formula, theory, remark, W_sep (unrelaxed) [J/m²]
RuSn on amorphous HfO2, ML-r²SCAN, a learned potential made the glass, 0.35